Properties predicted by machine learning (not simulated directly):

According to ML-DFT-r2SCAN, hexagonal Sr2BP2I (P63mc) (at 300 K) has a phonon thermal conductivity of the isotopically pure crystal of 1.88 W/(m·K).
According to ML-r2SCAN+rVV10, IrCa2O8 (P21212) has a CBM effective mass of 7.5 m₀.
According to ML-DFT-r2SCAN, Mg2Tl3NF7 (Fd-3m) (remark: without LO-TO splitting) has a highest-frequency Γ mode without LO–TO splitting of 639 cm-1.
At the ML-r2SCAN+rVV10 level, monoclinic TePdO2 (P21/m) shows a predicted bandgap energy of 0.44 eV.
At the ML-DFT-r2SCAN level, a (10-14) slab of rhombohedral Ta2F3 (R-3m) shows an E_vac − E_F of 4.07 eV.
At the ML-r2SCAN+rVV10 with HSE06 band edges level, the point defect Ni_Cd in monoclinic CdAg2SiTeSe3 (Cm) (in the growth that favours it most) (remark: further charges may be stable) shows a defect formation energy with E_F halfway between the VBM and CBM of 0.77 eV.
According to ML-DFT-r2SCAN, hydrogen in cobalt at 900 K has a grain boundary segregation free energy of -0.20 eV.
At the ML-DFT-r2SCAN level, hexagonal strontium chloride hydroxide (P63mc) shows a formation energy from the elements of -2.37 eV/atom.
At the ML-HSE06 with spin–orbit coupling level, In0.125Al0.0625Ga0.8125As/In0.25Al0.5Ga0.25As0.875P0.125 on In0.1875Ga0.8125As(001) (remark: this method failed a lab check) shows a ΔE_c (In0.25Al0.5Ga0.25As0.875P0.125 relative to In0.125Al0.0625Ga0.8125As) of 0.41 eV.
At the ML-DFT-r2SCAN level, hexagonal RuVP (P-62m) shows a predicted bandgap energy of 0.00 eV.
At the ML-r2SCAN+rVV10 level, a (0001) slab of rhombohedral YbNaS2 (R-3m) shows a γ_surf of 0.67 J m⁻².
According to ML-DFT-HSE06, orthorhombic Y4N3F (Cmmm) has a predicted bandgap energy of 0.00 eV.
At the ML-DFT-r2SCAN level, CaYAgAl (F-43m) shows a modulus of rigidity of 27.4 GPa.
According to ML-DFT-r2SCAN, a (1 1 0) slab of orthorhombic FeSiGa (Cmcm) has an E_vac − E_F of 4.55 eV.
At the ML-r2SCAN+U level, orthorhombic V2TiO4 (C2221) (remark: without LO-TO splitting) shows a highest-frequency Γ mode without LO–TO splitting of 647 cm-1.
According to ML-r2SCAN+rVV10 with HSE06 band edges, the point defect O_As in tetragonal GaInAs2 (P-4m2) (in the growth that favours it most) (remark: further charges may be stable) has a defect formation energy with E_F halfway between the VBM and CBM of 1.72 eV.
According to an ML model of the study of a defect (r2SCAN+rVV10, against HSE06's band edges), the point defect Ni_i in monoclinic SiTeS (P21/c) (remark: further charges may be stable) has a defect formation energy for a midgap Fermi level, minimized over the allowed atomic chemical potentials of 1.27 eV.
According to ML-r2SCAN+rVV10, triclinic Ag2NiMg3K6F16 (P-1) has a CBM effective mass of 0.79 m₀.
According to ML-DFT-PBEsol, a (11-20) slab of trigonal Cr3Tl2Nb5Ti2Y2 (P3) has a γ_surf of 1.83 J m⁻².
At the ML-r2SCAN+rVV10 level, orthorhombic GaMg3La6Si8B6 (Pmma) shows a predicted bandgap energy of 0.00 eV.
At the ML-HSE06 on a learned potential's paths level, S migration by the interstitial mechanism in Be4SeS3 (P-43m) (path: the easiest) shows a migration barrier of 0.48 eV.
According to ML-DFT-PBEsol, a (1 0 0) slab of orthorhombic zirconium monosilicide (Pnma) has a γ_surf of 2.41 J m⁻².
According to ML-r2SCAN+rVV10 with HSE06 band edges, single-layer GeSe supported on graphite (remark: this method failed a lab check) has a Schottky barrier Φ_n of 1.40 eV.
At the ML-DD-RSH-CAM level, the point defect Va_Pb in tetragonal Ga4Pb4GeS12 (P-421c) (remark: further charges may be stable) shows an acceptor ionization energy (0/1-) of 0.83 eV.